Predictions of a model fitted to DFT (not simulated directly):

compound  theory  remark  predicted Tauc-plot optical bandgap [eV]
(P2O5)0.37(MgO)0.521(ZrO2)0.11 glass  ML-r2SCAN with HSE06's shift  a learned potential made the glass; this method failed a lab check  6.07
amorphous Ni50Ca42Al8 oxynitride with 44% N  ML-r2SCAN with HSE06's shift  a learned potential made the glass; this method failed a lab check  3.00